Predictions of a model fitted to DFT for known or invented materials (not first-principles results).

When the (101) surface of Rb2HgGeSe4 (I-42m) (from the bulk band edges) is calculated with ML-hybrid DFT (HSE06), the ionization energy is 4.9 eV.

We ran ML-hybrid DFT (HSE06) on the (1-11) surface of GaPO<sub>3</sub>S (P1) (from the bulk band edges) and found that its ionization energy is 8.7 eV.

When the (0001) surface of InNbBO<sub>3</sub>N (P3) (from the bulk band edges) is calculated with ML-hybrid DFT (HSE06), the ionization energy is 4.9 eV.

We ran ML-DFT (r2SCAN) on the (011) surface of Sr<sub>2</sub>Sc<sub>2</sub>O<sub>2</sub>Se<sub>3</sub> (Pc) (from the bulk band edges) and found that its ionization energy is 4.9 eV.

When the (011) surface of KCdGaAs<sub>2</sub> (potassium cadmium gallium arsenide) (P-1) (from the bulk band edges) is calculated with ML-r2SCAN+rVV10, the ionization energy is 3.6 eV.

We ran ML-r2SCAN+U on the (100) surface of Ba<sub>2</sub>Ti<sub>3</sub>O<sub>8</sub> (barium titanium oxide) (C2/c) (from the bulk band edges) and found that its ionization energy is 3.4 eV.

We ran ML-DFT (r2SCAN) on the (112) surface of bismuth(III) fluoride (BiF<sub>3</sub>) (P-42<sub>1</sub>c) (from the bulk band edges) and found that its ionization energy is 8.3 eV.

When the (001) surface of SrLa2PtO6 (P21/c) (from the bulk band edges) is calculated with ML-DFT (r2SCAN), the ionization energy is 3.0 eV.

When the (0001) surface of molybdenum sulfoselenide (MoSeS) (P-3m1) (from the bulk band edges) is calculated with ML-r2SCAN+rVV10, the ionization energy is 5.3 eV.

When the (221) surface of Mg<sub>3</sub>ZnO<sub>4</sub> (magnesium zinc oxide) (Pm-3m) (from the bulk band edges) is calculated with ML-hybrid DFT (HSE06), the ionization energy is 5.4 eV.

When the (210) surface of cadmium monoxide (CdO) (Fm-3m) (from the bulk band edges) is calculated with ML-hybrid DFT (HSE06), the ionization energy is 5.8 eV.

When the (110) surface of NaPrO<sub>2</sub> (sodium praseodymium oxide) (I4<sub>1</sub>/amd) (from the bulk band edges) is calculated with ML-hybrid DFT (HSE06) (remark: 4f levels left out), the ionization energy is 5.0 eV.

When the (010) surface of LuBN<sub>2</sub> (Pmc2<sub>1</sub>) (from the bulk band edges) is calculated with ML-hybrid DFT (HSE06), the ionization energy is 4.6 eV.

We ran ML-r2SCAN+rVV10 on the (110) surface of tin(IV) oxide (SnO<sub>2</sub>) (Pbca) (from the bulk band edges) and found that its ionization energy is 7.9 eV.

When the (001) surface of dicalcium stannate (Ca<sub>2</sub>SnO<sub>4</sub>) (P4<sub>2</sub>/ncm) (from the bulk band edges) is calculated with ML-hybrid DFT (HSE06), the ionization energy is 5.8 eV.

We ran ML-r2SCAN+U on the (011) surface of nickel tungsten oxide (NiWO<sub>4</sub>) (Cmcm) (from the bulk band edges) and found that its ionization energy is 8.2 eV.

We ran ML-hybrid DFT (HSE06) on the (100) surface of Sm<sub>2</sub>PdO<sub>4</sub> (samarium palladium oxide) (Cmce) (from the bulk band edges) (remark: 4f levels left out) and found that its ionization energy is 6.3 eV.

We ran ML-DFT (r2SCAN) on the (20-1) surface of USn2F8 (C2/m) (from the bulk band edges) and found that its ionization energy is 5.9 eV.

We ran ML-hybrid DFT (HSE06) on the (001) surface of Ba<sub>3</sub>Ge<sub>2</sub>O<sub>7</sub> (I4/mmm) (from the bulk band edges) and found that its ionization energy is 3.8 eV.

When the (001) surface of Ba<sub>2</sub>Mn<sub>2</sub>OSe<sub>2</sub>F<sub>2</sub> (I4/mmm) (from the bulk band edges) is calculated with ML-hybrid DFT (HSE06), the ionization energy is 5.7 eV.

When the (111) surface of Li<sub>5</sub>Mn<sub>5</sub>O<sub>12</sub> (lithium manganese oxide) (C2/m) (from the bulk band edges) is calculated with ML-r2SCAN+U, the ionization energy is 5.4 eV.

We ran ML-hybrid DFT (HSE06) on the (11-2) surface of Ba<sub>2</sub>V<sub>4</sub>Te<sub>3</sub>O<sub>18</sub> (C2/c) (from the bulk band edges) and found that its ionization energy is 7.8 eV.

When the (310) surface of NaGaTe2 (Pna21) (from the bulk band edges) is calculated with ML-r2SCAN+rVV10, the ionization energy is 5.4 eV.

When the (010) surface of K<sub>2</sub>Fe<sub>3</sub>(SeO<sub>3</sub>)<sub>4</sub> (P-1) (from the bulk band edges) is calculated with ML-DFT (r2SCAN), the ionization energy is 4.4 eV.